Ti6VAg [Pm-3]
functional: ML-DFT (r2SCAN)
interband imaginary permittivity ε″ at 5 eV: 6.18

Hf3Pt12Al [P4/mmm]
functional: ML-DFT (r2SCAN)
interband imaginary permittivity ε″ at 5 eV: 10.0

intermetallic PtFe15 [Cmmm, no. 65]
functional: ML-DFT (r2SCAN)
interband imaginary permittivity ε″ at 5 eV: 6.10

intermetallic Sr2Au4Al3Sn [P-4m2, no. 115]
functional: ML-DFT (r2SCAN)
interband imaginary permittivity ε″ at 5 eV: 5.74